Estimated by a model fitted to DFT

hexagonal Sr (0001)/rhombohedral YOF (0001) stack
functional: estimated r2SCAN+rVV10
remark: this method failed a lab check: work of separation
interface separation energy: 0.46 J/m²

trigonal Co2AlSi2 (01-11)/cubic SrTiO3 (100) stack
functional: estimated r2SCAN+rVV10
remark: this method failed a lab check: work of separation
interface separation energy: 2.13 J/m²

orthorhombic ZrSi (010)/cubic ZrOS (100) stack
functional: estimated r2SCAN+rVV10
remark: this method failed a lab check: work of separation
interface separation energy: 1.32 J/m²

orthorhombic K2PtS2 (011)/trigonal MgBr2 (0001) stack
functional: estimated r2SCAN+rVV10
interface separation energy: 0.23 J/m²

orthorhombic BaPd (010)/orthorhombic FeB (001) stack
functional: estimated r2SCAN+rVV10
interface separation energy: 1.31 J/m²

face-centered cubic Pd (100)/t-HfO2 (100) stack
functional: estimated r2SCAN+rVV10
remark: this method failed a lab check: work of separation
interface separation energy: 1.46 J/m²

tetragonal FePt (101)/AlB2-type ThNi2 (10-10) stack
functional: estimated r2SCAN+rVV10
interface separation energy: 3.77 J/m²

cubic KCl (100)/cubic Xe (100) stack
functional: estimated r2SCAN+rVV10
interface separation energy: 0.12 J/m²

sulvanite-type Cu3TaTe4 (100)/cubic InP (100) stack
functional: estimated r2SCAN+rVV10
interface separation energy: 0.98 J/m²

rhombohedral ScAlCO (10-11)/monoclinic In2Ge2O7 (010) stack
functional: estimated r2SCAN+rVV10
interface separation energy: 2.44 J/m²

hexagonal MoP (10-10)/cubic CaSe (100) stack
functional: estimated r2SCAN+rVV10
remark: this method failed a lab check: work of separation
interface separation energy: 0.67 J/m²

Fm-3m ZrO2(110) on Pbam Pb3O4(100)
functional: estimated r2SCAN+rVV10
interface separation energy: 1.04 J/m²